Machine-learning estimates for known or invented materials:

ML-HSE06 gives La6Hf7SiB10O40 (P63/mmc) an estimated band gap E_g of 6.04 eV.

ML-r2SCAN+U gives Gd8Si7O24 (P-1) a ΔE_f of -3.46 eV atom⁻¹.

ML-r2SCAN gives amorphous S36Ag34Ga30 oxide (remark: a learned potential made the glass) a static relative permittivity of 9.4.

ML-r2SCAN predicts that PdAu2Zn2 (C2/m) has an unscreened plasma frequency of 7.30 eV.

ML-r2SCAN with HSE06 band edges gives TaNi2Ga/Ge(110) (remark: this method failed a lab check) a Schottky barrier height for electrons of 0.48 eV.

ML-r2SCAN+rVV10 predicts that a-In2O3-Ta2O5-SiO2 (35.2 mol% Ta2O5 and 14.8 mol% SiO2, balance In2O3) (remark: a learned potential made the glass) has a Young's modulus E of 99 GPa.

ML-r2SCAN gives CuCrZrSe4 (Cm) a hole effective mass m_h* of 0.60 m_0.

ML-HSE06 gives Y3ScGa4O12 (Ia-3) an estimated band gap E_g of 5.37 eV.

ML-r2SCAN+U gives PdCrO3 (P-1) (remark: without LO-TO splitting) a maximum zone-center phonon frequency (no LO-TO splitting) of 663 cm^-1.

ML-r2SCAN+U predicts that Ba2TiWO6 (I4/mmm) has a hole effective mass m_h* of 2.42 m_0.

ML-r2SCAN+rVV10 gives Sr5As3F (I4/mcm) a hole effective mass m_h* of 0.56 m_0.

ML-r2SCANh gives BaSn(AsO4)2 (P-3) an estimated band gap E_g of 4.78 eV.

ML-r2SCAN on a learned potential's paths predicts that Cd_i diffusion in Y3ErTi5Cd4Sn (P4/mmm) (path: the easiest) has a migration energy of 0.30 eV.

ML-r2SCAN predicts that Hf(C2O4)(OH)2 (C2/c) has an electron effective mass m* of 3.1 m_0.

ML-r2SCAN+rVV10 with HSE06 band edges predicts that Li in an interstitial position in K2Cu2US4 (C2/m) (defect formation energy minimized over growth conditions) (remark: further charges may be stable) has a ΔH_f (E_F = E_VBM + E_g/2) of 0.87 eV.

ML-r2SCAN predicts that Ti2AgGa4Al (P4/n) has an estimated band gap E_g of 0.00 eV.

ML-r2SCAN with HSE06's shift predicts that amorphous Ge47Si36Zr17 oxide (remark: a learned potential made the glass; this method failed a lab check) has an estimated Tauc gap of 5.60 eV.

ML-r2SCAN gives (Ba,Yb)O_x-inserted amorphous SiO2/HfO2 (inserted cations: 75% Ba, 25% Yb) (remark: a learned potential made the glass; this method failed a lab check; the HfO2 is largely crystalline) a V_th shift of -1.164 V.

ML-r2SCAN+rVV10 predicts that Ca3Si9Te2S4(001) surface (P1) has an ionization energy of 4.75 eV.

ML-HSE06 gives YSc2Ga3Te6 (C2/m) an estimated band gap E_g of 0.12 eV.

ML-r2SCAN predicts that Pb5Zr2Ti3O15 (Cmm2) has a bulk elastic modulus of 95 GPa.

ML-r2SCAN+rVV10 predicts that a-As21S69Y10 (remark: a learned potential made the glass) has a Young's modulus E of 18.0 GPa.

ML-r2SCAN gives AcAuO2 (R-3m) a hole effective mass m_h* of 1.49 m_0.

ML-HSE06 gives Ba2FeC18H18Br6 (P-3) an estimated band gap E_g of 2.32 eV.